Learned estimates of DFT results for materials that may not exist (not first-principles results)

We ran ML-r²SCAN+rVV10 on a (101) slab of Ba5Sn2P6 [Pbam] and found that its ionization potential is 2.6 eV.

We ran ML-DFT (r2SCAN) on a (350) slab of BaVF7 [P21/m] and found that its ionization potential is 9.3 eV.